Q: What does ML-DFT (r2SCAN) give for the (01-12) surface of Sc4PdPt2 (space group R-3m)?
A: The work function is 3.13 eV.

Q: What does ML-r2SCAN+rVV10 give for monolayer phosphorene on graphite?
A: The unrelaxed work of separation is 0.34 J/m².